Machine-learning estimates:

Al0.1875Ga0.8125As/In0.375Al0.625P on GaAs(110); ML-HSE06 with spin–orbit coupling (remark: this method failed a lab check); electron barrier from the first layer into the second: -0.06 eV
interface of SrGeO3 with SrTiO3, coherently strained to (001)-oriented La0.5Y0.5ScO3; an ML model of a dielectric-dependent hybrid with spin–orbit coupling (remark: this method failed a lab check); electron barrier from the first layer into the second: 1.32 eV
K2HgTiTe4 in I-42m, tetragonal; ML-r2SCAN+rVV10; formation energy: -0.84 eV per atom
Ba2HfV2Sn3Ru in P21; ML-r²SCAN; plasma frequency: 1.46 eV
Sr4SbPO in I4mm, at 300 K; ML-r2SCAN+rVV10; isotopically pure lattice thermal conductivity: 1.77 W/(m K)
C2/c Lu2SiO5(20-1) on Fm-3m MgO(100); ML-r2SCAN+rVV10 (remark: this method failed a lab check); work of separation: 0.97 J/m²
Pr2Si2O7 in Fd-3m, cubic, Pr-on-Si antisite defect; ML-r2SCAN with HSE06 band edges (remark: further charges may be stable; 4f levels left out); transition level above valence band (0/-1): 1.12 eV
(001) TiNi3Fe surface in Cmcm, orthorhombic; ML-r²SCAN; work function: 4.75 eV